# Approximate values from a learned model for known or invented materials (not simulated directly)

## Ti15Zn3Pt2 (P63/mmc)
ML-r2SCAN meta-GGA results
room-temperature resistivity: 175 μΩ-cm

## Zr3C2 (R-3m)
ML-DFT (PBEsol) results
room-temperature resistivity: 25.9 μΩ-cm

## Mg2Zr3Ga4HRh2 (P4mm)
ML-r2SCAN meta-GGA results
room-temperature resistivity: 42.1 μΩ-cm

## SmBe2Si2 (I4/mmm)
ML-r2SCAN meta-GGA results
room-temperature resistivity: 16.7 μΩ-cm

## MgTcC2 (P63/mmc)
ML-r2SCAN meta-GGA results
room-temperature resistivity: 73 μΩ-cm

## Na2ThMg2Ni (P2221)
ML-r2SCAN meta-GGA results
room-temperature resistivity: 41.6 μΩ-cm

## PdGePSe (R3m)
ML-r2SCAN meta-GGA results
room-temperature resistivity: 41.6 μΩ-cm

## Mo5C2P (I4/mcm)
ML-r2SCAN meta-GGA results
room-temperature resistivity: 61 μΩ-cm

## PdRhTe3 (P2/c)
ML-r2SCAN meta-GGA results
room-temperature resistivity: 61 μΩ-cm

## Ti3Co4Cu (P4/mmm)
ML-r2SCAN meta-GGA results
room-temperature resistivity: 18.0 μΩ-cm

## GdCuIn (P-62m)
ML-r2SCAN meta-GGA results
room-temperature resistivity: 39.3 μΩ-cm

## Na3Rh4As (R-3m)
ML-r2SCAN meta-GGA results
room-temperature resistivity: 26.4 μΩ-cm

## Ti8BiSb2 (C2/m)
ML-r2SCAN meta-GGA results
room-temperature resistivity: 180 μΩ-cm

## La4P3 (I-43d)
ML-PBEsol with spin–orbit coupling results
room-temperature resistivity: 173 μΩ-cm

## MgFeB4 (Cmmm)
ML-DFT (PBEsol) results
room-temperature resistivity: 26.2 μΩ-cm

## PdAlSe (P213)
ML-DFT (PBEsol) results
room-temperature resistivity: 53 μΩ-cm

## Y4Rh12Si (Im-3m)
ML-r2SCAN meta-GGA results
room-temperature resistivity: 28.1 μΩ-cm

## Ti2Ga (I4/mmm)
ML-PBEsol with spin–orbit coupling results
room-temperature resistivity: 47 μΩ-cm

## Sm2SGe2 (P4/mbm)
ML-r2SCAN meta-GGA results
room-temperature resistivity: 57 μΩ-cm

## Ba2Pd12Bi7 (P-3)
ML-DFT (PBEsol) results
room-temperature resistivity: 79 μΩ-cm

## Mn2CoSn3 (Cmmm)
ML-r2SCAN meta-GGA results
room-temperature resistivity: 28.9 μΩ-cm

## VFeN2 (Fm-3m)
ML-r2SCAN meta-GGA results
room-temperature resistivity: 46.0 μΩ-cm

## MgRh2Bi (Fm-3m)
ML-r2SCAN meta-GGA results
room-temperature resistivity: 25.8 μΩ-cm

## AgGa (Pm-3m)
ML-r2SCAN meta-GGA results
room-temperature resistivity: 10.9 μΩ-cm

## La2Pd4Ga3 (Cmce)
ML-r2SCAN meta-GGA results
room-temperature resistivity: 137 μΩ-cm

## CaSi2 (P6/mmm)
ML-DFT (PBEsol) results
room-temperature resistivity: 21.2 μΩ-cm

## PdP (P4/nmm)
ML-PBEsol with spin–orbit coupling results
room-temperature resistivity: 24.8 μΩ-cm

## ScPt2Ga (P63/mmc)
ML-r2SCAN meta-GGA results
room-temperature resistivity: 26.1 μΩ-cm

## W13Bi2 (I4/m)
ML-r2SCAN meta-GGA results
room-temperature resistivity: 39.4 μΩ-cm

## Ba6Pb7O7 (P4/mmm)
ML-r2SCAN meta-GGA results
room-temperature resistivity: 58 μΩ-cm

## ScFe6Ge6 (I4mm)
ML-DFT (PBEsol) results
room-temperature resistivity: 139 μΩ-cm

## U4NiGa12 (Im-3m)
ML-DFT (PBEsol) results
room-temperature resistivity: 59 μΩ-cm